Estimates for ideal, clean interfaces

Compound	Theory	Remark	W_sep [J/m2]
Pbcn Mo2C(101)/P-6m2 WC(10-10)	ML-r2SCAN+rVV10	-	5
Tl(0001) on a delafossite-type PtCoO2(01−12) substrate	ML-r2SCAN+rVV10	this method has passed no lab check, and failed one on pairs that react	1.3
Rh(001) on a Ta-terminated ε-Fe2N-type Ta2N(0001) substrate	ML-r2SCAN+rVV10	this method has passed no lab check, and failed one on pairs that react	7
P4_2/n Zr3Si(100)/I4mm BaSrTi2O6(110) [perovskite (100)]	ML-r2SCAN+rVV10	this method failed a lab check: work of separation	2.9
P6/mmm YGa2(0001)/P6_3mc CuI(11-20)	ML-r2SCAN+rVV10	this method failed a lab check: work of separation	1.6
I4_1/amd YSi2(001)/Pmmn Cu3Sn(021)	ML-r2SCAN+rVV10	-	2.1
P-3m1 ZrTe2(0001)/Fm-3m Pt(110)	ML-r2SCAN+rVV10	-	1.6
Fm-3m Pb(111)/Pnnm RuAs2(010)	ML-r2SCAN+rVV10	this method failed a lab check: work of separation	1.2
P6/mmm LaZn5(11-21)/F-43m BeS(110)	ML-r2SCAN+rVV10	this method failed a lab check: work of separation	0.7
Fm-3m NaCl(100)/Cmme Pb2OClF(010)	ML-r2SCAN+rVV10	-	0.3
Fm-3m YH2(111)/Imma BaAg2(011)	ML-r2SCAN+rVV10	-	0.9
Pm-3m Ti3InN(111)/Pm-3m SrMnO3(111)	ML-r2SCAN+rVV10	this method failed a lab check: work of separation	3.7
Fm-3m Ac(100)/I4/mcm Cr5B3(112)	ML-r2SCAN+rVV10	-	3
R-3m MgCN2(11-20) on I41/a BaMoO4(101)	ML-r2SCAN+rVV10	-	0.8
Pnnm NiSb2(101)/P4_2/mnm RuO2(110)	ML-r2SCAN+rVV10	-	1.5
R32 Ni3Se2(10-11)/C2/m NbSb2(20-1)	ML-r2SCAN+rVV10	-	0.9
K(110) on a TiO2(101) (anatase type) substrate	ML-r2SCAN+rVV10	this method failed a lab check: a work of adhesion's change between two substrates	1.1
Pnma Pd3B(010) on P-3m1 BaMg2Bi2(0001)	ML-r2SCAN+rVV10	this method failed a lab check: work of separation	2.1
P4/mbm Nb3B2(100)/I-42d CdSnP2(101)	ML-r2SCAN+rVV10	this method failed a lab check: work of separation	2.9
R-3c Ni3C(01-12)/Fm-3m HfB12(111)	ML-r2SCAN+rVV10	-	5.1
Cu(111) on a CrB-type TaB(101) substrate	ML-r2SCAN+rVV10	this method has passed no lab check, and failed one on pairs that react	3.3
P4/nmm ThOTe(001)/Pmna PdP2O6(010)	ML-r2SCAN+rVV10	-	0.4
Fm-3m YH2(111)/Pnma PdGe(111)	ML-r2SCAN+rVV10	-	2
Al(001) on an aluminium diboride-type YB2(10−11) substrate	ML-r2SCAN+rVV10	this method has passed no lab check, and failed one on pairs that react	2.6